Surrogate-model predictions

Calculations on PtS2(0001) [P-3m1] covered by SnS(100) [Pnma] with surrogate r2SCAN+rVV10 yield a separation work of 0.42 J/m2.

Calculations on P63/mmc V2AlC(0001) on R-3m RbYS2(11-20) with surrogate r2SCAN+rVV10 (remark: this method failed a lab check: work of separation) yield a separation work of 1.65 J/m2.

With surrogate r2SCAN+rVV10, we obtain for Pnma LaYO3(110) on Fm-3m K2Te(111) a separation work of 0.68 J/m2.

Calculations on Pm-3m TbHg(110) on P-3m1 Li2CeP2(0001) with surrogate r2SCAN+rVV10 (remark: this method failed a lab check: work of separation) yield a separation work of 1.25 J/m2.

With surrogate r2SCAN+rVV10, we obtain for YB2(10-10) [P6/mmm] covered by Ti4O5(101) [I4/m] a separation work of 5.14 J/m2.

Calculations on Rb2PbCl6(111) [Fm-3m] covered by Sb2Te3(0001) [R-3m] with surrogate r2SCAN+rVV10 yield a separation work of 0.27 J/m2.

With surrogate r2SCAN+rVV10, we obtain for SiSe2(110) [Ibam] covered by MgPd(110) [Pm-3m] (remark: this method failed a lab check: work of separation) a separation work of 0.46 J/m2.

With surrogate r2SCAN+rVV10, we obtain for MnO(100) [Fm-3m] covered by SrS2(001) [I4/mcm] a separation work of 0.74 J/m2.

With surrogate r2SCAN+rVV10, we obtain for P4/mmm CuAu(001) on Fd-3m MgAl2O4(100) (remark: this method failed a lab check: work of separation) a separation work of 1.6 J/m2.

With surrogate r2SCAN+rVV10, we obtain for P4/mbm YB4(110) on C2/m Ni3Sn4(100) a separation work of 3.25 J/m2.

With surrogate r2SCAN+rVV10, we obtain for SnO(001) [P4/nmm] covered by PdCu3(100) [Pm-3m] (remark: this method failed a lab check: work of separation) a separation work of 1.88 J/m2.

With surrogate r2SCAN+rVV10, we obtain for Fm-3m BaSe(100) on I4/mmm Rb2HgO2(001) a separation work of 0.2 J/m2.

With surrogate r2SCAN+rVV10, we obtain for Ce(111) on VSi2(0001) (C40 structure) (remark: this method has passed no lab check, and failed one on pairs that react) an ideal work of separation (W_sep) of 3 J/m2.

Calculations on Li3As(10-10) [P63/mmc] covered by Ga2AsP(100) [P-4m2] [zincblende (110)] with surrogate r2SCAN+rVV10 yield a separation work of 0.71 J/m2.

Calculations on Ti3O(0001) [P-31c] covered by V2GaC(0001) [P63/mmc] with surrogate r2SCAN+rVV10 yield a separation work of 5.06 J/m2.

Calculations on CuI(110) [F-43m] covered by ZrSe3(001) [P21/m] with surrogate r2SCAN+rVV10 yield a separation work of 0.21 J/m2.

Calculations on HoTl(111) [Pm-3m] covered by Mo2C(010) [Pbcn] with surrogate r2SCAN+rVV10 yield a separation work of 3.45 J/m2.

Calculations on La(0001) [P63/mmc] covered by Zr2Si(101) [I4/mcm] with surrogate r2SCAN+rVV10 yield a separation work of 2.55 J/m2.

Calculations on P63/mcm Hf5Al3N(10-10) on Fm-3m AcH2(110) with surrogate r2SCAN+rVV10 yield a separation work of 1.3 J/m2.

With surrogate r2SCAN+rVV10, we obtain for ZrPtGe(101) [Pnma] covered by Pt2Si3(0001) [P63/mmc] a separation work of 2.75 J/m2.

Calculations on KSnAs(10-10) [P63mc] covered by InAs(110) [F-43m] with surrogate r2SCAN+rVV10 yield a separation work of 0.61 J/m2.

Calculations on Pm-3m Pd3Sn(100) on P63mc MoN(10-10) with surrogate r2SCAN+rVV10 yield a separation work of 3.43 J/m2.

Calculations on PdCoO2(0001) [R-3m] covered by Cu6Sn5(100) [C2/c] with surrogate r2SCAN+rVV10 yield a separation work of 3.67 J/m2.

With surrogate r2SCAN+rVV10, we obtain for CdS(100) [F-43m] covered by Bi(01-15) [R-3m] (remark: this method failed a lab check: work of separation) a separation work of 0.36 J/m2.

Calculations on Ir(001) bonded to Si-terminated Ti3SiC2(0001) (312 MAX type) with surrogate r2SCAN+rVV10 (remark: this method has passed no lab check, and failed one on pairs that react) yield an ideal work of separation (W_sep) of 6.05 J/m2.

Calculations on SrGa4(101) [I4/mmm] covered by TiTe2(0001) [P-3m1] with surrogate r2SCAN+rVV10 yield a separation work of 0.91 J/m2.

Calculations on CaSO4(100) [Cmcm] covered by CaCrO4(100) [I41/amd] with surrogate r2SCAN+rVV10 yield a separation work of 0.95 J/m2.

Calculations on Hf(0001) [P63/mmc] covered by LiTl(111) [Pm-3m] with surrogate r2SCAN+rVV10 yield a separation work of 2.22 J/m2.

With surrogate r2SCAN+rVV10, we obtain for Fm-3m Al(100) on Fm-3m Xe(100) (remark: this method failed a lab check: work of separation) a separation work of 0.17 J/m2.

Calculations on Cmce CoGe2(110) on P-3m1 SrZn2As2(10-11) with surrogate r2SCAN+rVV10 (remark: this method failed a lab check: work of separation) yield a separation work of 1.19 J/m2.

Calculations on Li3P(0001) [P63/mmc] covered by PtSb(10-10) [P63/mmc] with surrogate r2SCAN+rVV10 (remark: this method failed a lab check: work of separation) yield a separation work of 0.84 J/m2.

With surrogate r2SCAN+rVV10, we obtain for Ce(111) bonded to NiGe(210) (MnP type) (remark: this method has passed no lab check, and failed one on pairs that react) an ideal work of separation (W_sep) of 3.03 J/m2.